Machine-learning estimates, not calculations

ML-estimated r²SCAN+rVV10 gives a film of hexagonal Pd₂Ge(10-10) on tetragonal AgTaF₆(001) (remark: this method failed a lab check: work of separation) a W_sep of 0.95 J m-2.
ML-estimated r²SCAN+rVV10 predicts that a film of tetragonal Gd₂BiO₂(103) on tetragonal TiSb₂(101) has a W_sep of 1.28 J m-2.
ML-estimated r²SCAN+rVV10 gives a film of cubic TbZn(111) on orthorhombic ScAlN₂(100) [wurtzite (11-20)] (remark: this method failed a lab check: work of separation) a W_sep of 2.07 J m-2.
ML-estimated r²SCAN+rVV10 gives a film of orthorhombic NiSb₂(010) on orthorhombic BaPd(010) a W_sep of 1.44 J m-2.
ML-estimated r²SCAN+rVV10 predicts that P-3m1 TiSe2(0001) on Pm-3m Ti3AlC(111) has a W_sep of 2.18 J m-2.
ML-estimated r²SCAN+rVV10 predicts that a film of cubic Rb₂Te(111) on cubic Si(110) has a W_sep of 0.57 J m-2.
ML-estimated r²SCAN+rVV10 predicts that a film of cubic Cu(110) on tetragonal Ba₂SnO₄(001) (remark: this method failed a lab check: work of separation) has a W_sep of 0.95 J m-2.
ML-estimated r²SCAN+rVV10 gives P4/mbm Mo3B2(100) on P6/mmm AlB2(10-12) a W_sep of 4.73 J m-2.
ML-estimated r²SCAN+rVV10 predicts that Pbcn Mo2C(010) on P63/mmc Be(0001) has a W_sep of 4.21 J m-2.
ML-estimated r²SCAN+rVV10 gives Hf(0001) deposited on BN(0001) (layered boron nitride structure) (remark: this method failed its lab check) a W_sep of 0.43 J m-2.
ML-estimated r²SCAN+rVV10 predicts that a film of cubic Rh(111) on tetragonal Mo₅Ge₃(100) has a W_sep of 3.55 J m-2.
ML-estimated r²SCAN+rVV10 predicts that AgMg(110) on Ta-ended Ta2N(10−11) (ε-Fe2N structure) (remark: this method has passed no lab check, and failed one on pairs that react) has a W_sep of 2.95 J m-2.
ML-estimated r²SCAN+rVV10 gives Cmcm YGe3(001) on I4/mmm Y2BiO2(101) a W_sep of 1.13 J m-2.
ML-estimated r²SCAN+rVV10 predicts that Fd-3m C(111) on P-3m1 Pd3P2S8(0001) has a W_sep of 1.2 J m-2.
ML-estimated r²SCAN+rVV10 gives a film of orthorhombic Pd₃B(001) on cubic MgPd(110) a W_sep of 3.02 J m-2.
ML-estimated r²SCAN+rVV10 predicts that a film of rhombohedral Sr₂NI(0001) on tetragonal TbVO₄(100) has a W_sep of 0.25 J m-2.